| Compound | Space group | Functional | Estimated bandgap [eV] |
|---|---|---|---|
| Na2Tl2B10Se17 | No. 15 | ML-HSE06 | 2.99 |
| CeTh3S8 | No. 139 | ML-HSE06 | 1.69 |